| Compound | Symmetry | Theory | E_form [eV atom⁻¹] |
|---|---|---|---|
| GeHg6Sb8Te20 | I-4 | ML-r2SCAN+rVV10 | -0.1 |
| Cr37LiTe36 | P3 | ML-r2SCAN+rVV10 | -0.4 |
| CuCa2O2Cl | R-3m | ML-PBEsol | -2.3 |
| Bi3Ba2La | P-3m1 | ML-r2SCAN+rVV10 | -1.1 |